Surrogate-model predictions

formula & method & remark & ideal work of separation [J/m2] \\
\hline
tetragonal Nd2O2Te(103) grown on cubic SrF2(110) & estimated r2SCAN+rVV10 & - & 0.8 \\
W5Si3-type V5Si3(100) grown on cubic PtSn2(110) & estimated r2SCAN+rVV10 & - & 2.9 \\
cubic LuRh2(100) grown on orthorhombic Nb3B4(001) & estimated r2SCAN+rVV10 & - & 4.7 \\
TiSi2(001) [Fddd] grown on tetragonal ZnGeAs2(110) & estimated r2SCAN+rVV10 & this method failed a lab check: work of separation & 1.5 \\
tetragonal Mo5Ge3(110) grown on 1:2 ordered perovskite Ba3MgNb2O9(11-20) & estimated r2SCAN+rVV10 & this method failed a lab check: work of separation & 1.3 \\
cubic Pd13Te3(111) grown on 413 MAX phase AlTi4N3(0001) & estimated r2SCAN+rVV10 & - & 4.3 \\
orthorhombic SrCaSi(100) grown on rhombohedral CaCO3(0001) & estimated r2SCAN+rVV10 & - & 0.8 \\
cubic NiMnSb(100) grown on cubic PtAl(110) & estimated r2SCAN+rVV10 & - & 3.2 \\
Pn-3m Ag2O(100) on Pnma SrY2O4(001) & estimated r2SCAN+rVV10 & - & 1.4 \\
rhombohedral B(01-12) grown on orthorhombic MgSiN2(010) & estimated r2SCAN+rVV10 & - & 3.9 \\
monoclinic CuAl(001) grown on trigonal La2O2Se(0001) & estimated r2SCAN+rVV10 & this method failed a lab check: work of separation & 1.3 \\
cubic MgAu(111) grown on cubic BaO(100) & estimated r2SCAN+rVV10 & this method failed a lab check: work of separation & 1.1 \\